α-ZnMoO<sub>4</sub> / ML-r²SCAN, quasi-harmonic to first order / direction-averaged linear expansion coefficient α<sub>L</sub>(300 K) computed with the r2SCAN functional 9 ppm/°C
Ba<sub>2</sub>GaO<sub>3</sub> (#7) / ML-r2SCAN meta-GGA / isotopically pure average lattice thermal conductivity at 300 K (r2SCAN, BTE) 1.1 W/m·K
Ge3TeO8 (Fmmm) / ML-r2SCAN meta-GGA / bulk modulus 197 GPa
GaSb (#216), point defect Be<sub>Ga</sub> / ML-HSE06 hybrid DFT (remark: further charges may be stable) / E(0/-1) - E<sub>VBM</sub> 0.0 eV
melt-quenched amorphous gallium scandium aluminum oxynitride (Sc/(Ga+Sc+Al) = 0.22, Al/(Ga+Sc+Al) = 0.19, N/(N+O) = 0.11) / ML-r²SCAN+rVV10 (remark: a learned potential made the glass) / density (d) 4.5 g/cc
RhAlO<sub>3</sub> (#12), point defect Rh<sub>i</sub>, at the chemical potential limit most favorable to the defect / ML-r²SCAN with HSE06 band edges (remark: further charges may be stable) / defect formation energy E^f for a mid-gap Fermi level 5.9 eV
KLi<sub>3</sub>Co<sub>2</sub>O<sub>6</sub> (#12), (20-1) surface plane / ML-r2SCAN meta-GGA / E<sub>surf</sub> 0.7 J/m^2
CsSb<sub>4</sub>O<sub>6</sub>Br (#2) / ML-r2SCAN meta-GGA / isotopically pure average lattice thermal conductivity at 300 K (r2SCAN, BTE) 1.1 W/m·K
CsRaH<sub>3</sub> (#120) / ML-r2SCAN meta-GGA / hole effective mass 0.9 mₑ
Y<sub>2</sub>BaSb<sub>2</sub>O (#12), T/K = 300 / ML-r2SCAN meta-GGA / isotopically pure lattice thermal conductivity 2.5 W/m·K
Ba<sub>2</sub>Ra<sub>4</sub>Al<sub>3</sub>Sb<sub>6</sub>F<sub>3</sub> (#2) / ML-r²SCAN+rVV10 / estimated band gap 1.0 eV
CdTiSe3 (R-3) / ML-r²SCAN+U+rVV10 / shear modulus G 22 GPa
M-fergusonite TmNbO<sub>4</sub> / ML-GW (G₀W₀@r²SCAN) (remark: 4f levels left out) / estimated band gap 5.8 eV
Mg<sub>2</sub>GeO<sub>4</sub> (#74), point defect V<sub>Mg</sub>[0], Mg-rich / ML-r2SCAN meta-GGA / formation energy E<sub>f</sub> 9.3 eV
jalpaite Ag<sub>3</sub>CuS<sub>2</sub> / ML-HSE06 hybrid DFT / electronic part of the relative permittivity (ε<sub>el</sub>) 7.8
Cs<sub>2</sub>PtU<sub>3</sub>O<sub>12</sub> (#166), point defect U<sub>i</sub> / ML-r²SCAN with HSE06 band edges (remark: further charges may be stable) / E(+1/0) - E<sub>VBM</sub> 2.5 eV